Learned estimates of DFT results (not calculations):

## Li2SrCrRe2B6P12 [P31m]
ML-r2SCAN results
average LTC at 300 K excluding isotope scattering, from r2SCAN Boltzmann transport calculations: 12.8 W/m·K

## TaAl3/β-Ga2O3(-201) contact
ML-r²SCAN with HSE06 band edges results
remark: this method failed a lab check
Φ_Bn: -0.38 eV

## Ti(0001) deposited on B-ended aluminium diboride-structured VB2(0001)
ML-r²SCAN+rVV10 results
remark: this method failed a lab check
work of separation (WoS): 6.41 J/m2

## Ti3Ni4Bi4 [I-42m]
ML-r2SCAN results
remark: without LO-TO splitting
top zone-centre optical mode: 253 cm⁻¹

## Ca4TiSn3Si12O36 [P312]
ML-r2SCAN results
estimated bandgap: 3.92 eV

## VH2/AlN(10-10) contact
ML-r²SCAN with HSE06 band edges results
remark: this method failed a lab check
Φ_Bn: 2.42 eV

## Mo(110)/Ag2SO4(111) interface
ML-r²SCAN+rVV10 with HSE06 band edges results
remark: this method failed a lab check
Φ_Bn: 0.67 eV

## Mg2Se homobilayer
ML-r²SCAN+rVV10 results
remark: this method failed a lab check
interlayer separation energy: 0.334 J/m2

## Ba2ZnO3(001) grown on Lu2WO6(001)
ML-r²SCAN+rVV10 with HSE06 band edges results
valence band offset ΔE_v (positive if lower in Lu2WO6): 0.90 eV

## PbTiO3 [R-3c]
ML-HSE06 results
ε_inf: 6.92

## CaGe/ZnTe(001) contact
ML-r²SCAN with HSE06 band edges results
remark: this method failed a lab check
Φ_Bn: 0.60 eV

## Sc18CuPt6W2 [C2/m]
ML-r2SCAN results
estimated bandgap: 0.00 eV